Machine-learning estimates, not calculations

Within ML-r2SCAN+rVV10, LaCuO3 (10-14) (R-3c) on a Ti6Ge5 (010) (Ibam) substrate is found to have a work of separation of 4.93 J/m^2. Within ML-r2SCAN+rVV10, magnesium (0001) (P6_3/mmc) on a palladium silicide (0001) (P-62m) substrate is found to have a work of separation of 2.65 J/m^2. RbLaO2 (10-14) (R-3m) on a strontium molybdate (001) (I4_1/a) substrate was studied in ML-r2SCAN+rVV10, where its work of separation equals 0.69 J/m^2. C2/m Ni3Sn4(001) on P-3m1 CaCd2As2(0001) was studied in ML-r2SCAN+rVV10 (remark: this method failed a lab check: work of separation), where its work of separation equals 1 J/m^2. Within ML-r2SCAN+rVV10, Pd3S (001) (Cmcm) on an ErMg (100) (Pm-3m) substrate is found to have a work of separation of 4.36 J/m^2. Sr-terminated strontium hafnate (101) covered by barium (110) was studied in ML-r2SCAN+rVV10 (remark: this method failed a lab check: a work of adhesion's change between two substrates), where its work of separation equals 0.87 J/m^2. SrGa2Te4 (110) (Cccm) on a strontium yttrium oxide (100) (Pnma) substrate was studied in ML-r2SCAN+rVV10, where its work of separation equals 1.09 J/m^2. Within ML-r2SCAN+rVV10, R-3m NaHF2(11-20) on P-3m1 Mg3Sb2(0001) is found to have a work of separation of 0.75 J/m^2. Within ML-r2SCAN+rVV10, scandium trialuminide (110) (Pm-3m) on a Cr5B3 (001) (I4/mcm) substrate is found to have a work of separation of 4.13 J/m^2. Nb3Au (100) (Pm-3n) on a distrontium silicide (001) (Pnma) substrate was studied in ML-r2SCAN+rVV10 (remark: this method failed a lab check: work of separation), where its work of separation equals 1.97 J/m^2. zinc fluoride (100) covered by CuZn (110) was studied in ML-r2SCAN+rVV10 (remark: this method has passed no lab check, and failed one on pairs that react), where its work of separation equals 0.39 J/m^2. Within ML-r2SCAN+rVV10, C2/m Ni3Sn4(100) on Pmmn Cu3Al(021) is found to have a work of separation of 2.72 J/m^2. titanium ditelluride (0001) (P-3m1) on a zinc oxide (10-10) (P6_3mc) substrate was studied in ML-r2SCAN+rVV10 (remark: this method failed a lab check: work of separation), where its work of separation equals 0.48 J/m^2. Within ML-r2SCAN+rVV10, rhodium silicide (110) (P2_13) on a Nb3S4 (10-10) (P6_3/m) substrate is found to have a work of separation of 1.77 J/m^2. CuAu (101) (P4/mmm) on a lead selenide (100) (Fm-3m) substrate was studied in ML-r2SCAN+rVV10 (remark: this method failed a lab check: work of separation), where its work of separation equals 1.13 J/m^2. Within ML-r2SCAN+rVV10, scandium monoselenide (100) (Fm-3m) on an antimony telluride (0001) (R-3m) substrate (remark: this method failed a lab check: work of separation) is found to have a work of separation of 0.6 J/m^2. P6322 Ni3N(0001) on P63/mmc RhTe(10-10) was studied in ML-r2SCAN+rVV10, where its work of separation equals 2.27 J/m^2. dysprosium (10-10) (P6_3/mmc) on a niobium diselenide (0001) (P6_3/mmc) substrate was studied in ML-r2SCAN+rVV10, where its work of separation equals 2.47 J/m^2. Within ML-r2SCAN+rVV10, diniobium carbide (201) (Pnma) on a platinum(II) sulfide (110) (P4_2/mmc) substrate (remark: this method failed a lab check: work of separation) is found to have a work of separation of 3.48 J/m^2. Within ML-r2SCAN+rVV10, Pd3B (010) (Pnma) on an AgScO2 (0001) (R-3m) substrate (remark: this method failed a lab check: work of separation) is found to have a work of separation of 2.46 J/m^2. nickel subsulfide (01-12) (R32) on a titanium carbide (100) (Fm-3m) substrate was studied in ML-r2SCAN+rVV10, where its work of separation equals 2.59 J/m^2. Within ML-r2SCAN+rVV10, Cmcm ZrSi2(001) on F-43m BN(110) (remark: this method failed a lab check: work of separation) is found to have a work of separation of 1.28 J/m^2. iridium oxide (110) (P4_2/mnm) on a silicon carbide (100) (F-43m) substrate was studied in ML-r2SCAN+rVV10 (remark: this method failed a lab check: work of separation), where its work of separation equals 4.25 J/m^2. Within ML-r2SCAN+rVV10, CsCuO (110) (Cmcm) on a Ca2ZnN2 (001) (I4/mmm) substrate is found to have a work of separation of 0.3 J/m^2.